Surrogate-model predictions

At the ML-r2SCAN+rVV10 level, tantalum arsenide (001) (I4_1md) on a dysprosium chloride (001) (Cmcm) substrate (remark: this method failed a lab check: work of separation) shows a work of separation of 0.64 J/m².
At the ML-r2SCAN+rVV10 level, Pnnm PtGe2(110) on Pm-3m Ti3AlC(100) shows a work of separation of 2.58 J/m².
At the ML-r2SCAN+rVV10 level, niobium gallium carbide (0001) (P6_3/mmc) on a Pt3Ge(211) (I4/mcm) substrate shows a work of separation of 5.13 J/m².
According to ML-r2SCAN+rVV10, Y3Ge5(001) (Fdd2) on a tungsten carbide (10-10) (P-6m2) substrate has a work of separation of 2.85 J/m².
According to ML-r2SCAN+rVV10, boron nitride (0001) (P6_3/mmc) on a ScPdSb(110) (F-43m) substrate has a work of separation of 0.37 J/m².
According to ML-r2SCAN+rVV10, HoHg(100) (Pm-3m) on a tetrapalladium sulfide (001) (P-42_1c) substrate has a work of separation of 4.4 J/m².
At the ML-r2SCAN+rVV10 level, Pnma SrRuO3(010) on Fd-3m Si(110) (remark: this method failed a lab check: work of separation) shows a work of separation of 3.17 J/m².
According to ML-r2SCAN+rVV10, a lithium(110) coating on zinc fluoride (110) (remark: this method failed a lab check: a work of adhesion's change between two substrates) has a work of separation of 2.31 J/m².
According to ML-r2SCAN+rVV10, P63/mmc Ti(10-11) on P63/mmc Ti2AlN(0001) has a work of separation of 4.6 J/m².
At the ML-r2SCAN+rVV10 level, bismuth iridate (111) (Fd-3m) on a silicon nitride (0001) (P6_3/m) substrate (remark: this method failed a lab check: work of separation) shows a work of separation of 3.39 J/m².
According to ML-r2SCAN+rVV10, Pt2Ge3(100) (Pnma) on a terbium phosphate (100) (I4_1/amd) substrate (remark: this method failed a lab check: work of separation) has a work of separation of 0.81 J/m².
At the ML-r2SCAN+rVV10 level, P6/mmm YSi2(10-10) on Pm-3m ZrRu(111) shows a work of separation of 4.62 J/m².
At the ML-r2SCAN+rVV10 level, P6/mmm HfB2(11-20) on I4/mmm Sr4P2O(001) (remark: this method failed a lab check: work of separation) shows a work of separation of 1.6 J/m².
At the ML-r2SCAN+rVV10 level, zirconium carbide (100) (Fm-3m) on a BaZrN2(001) (P4/nmm) substrate (remark: this method failed a lab check: work of separation) shows a work of separation of 0.79 J/m².
At the ML-r2SCAN+rVV10 level, Pd3Sn(100) (Pm-3m) on a lanthanum oxide (0001) (P-3m1) substrate (remark: this method failed a lab check: work of separation) shows a work of separation of 1.14 J/m².
At the ML-r2SCAN+rVV10 level, Ce(111) on TiSi2(010) (C49 structure) (remark: this method has passed no lab check, and failed one on pairs that react) shows a work of separation of 2.75 J/m².